Neither calculated nor measured, every value below is a machine-learned model's estimate of what the named method would find. Some random noise has been added.

System: Bi(0001) on Al-ended 211 MAX-type Nb2AlC(0001) with an amount of C equivalent to 0.43 ML trapped beneath the film (remark: not checked against measurements); functional: ML-predicted r2SCAN; work of separation (relaxed, with the impurity staying on whichever surface gives the lower energy): 0.4 J/m2.
The short answer is that the ML-predicted r2SCAN relaxed interfacial work of separation for the Ir(001)-on-zabuyelite-type Li2CO3(001) interface carrying 8.7 B atoms per square nanometre (remark: not checked against measurements) is 0.54 J/m².
The short answer is that the ML-predicted r2SCAN+rVV10 relaxed separation work for the Ni(001)/TiO2-ended cubic perovskite-type SrTiO3(001) boundary decorated with F at an areal density of 6.6 nm^-2 (remark: this method failed a lab check: a work of adhesion's change between two substrates) is 1.2 J/m².
The ML-predicted r2SCAN impurity-modified work of separation for the NiAl(110)/MnP-type NiSi(111) stack with O at a dose of 4.4e14 cm^-2 between the layers (remark: not checked against measurements) is about 1.9 J/m².
The ML-predicted r2SCAN+rVV10 number for the relaxed interfacial work of separation of Rh(111)/X1 oxyorthosilicate-type La2SiO5(100) with 1.0e15 Cl atoms per square centimetre between film and substrate (remark: this method failed a lab check: a work of adhesion's change between two substrates) is 0.9 J/m2.
Note that the ML-predicted r2SCAN relaxed work of separation for Ir(111) bonded to OsO2(110) (rutile structure) with S at 0.40 monolayer coverage in between (remark: not checked against measurements) is about 0.2 J/m².
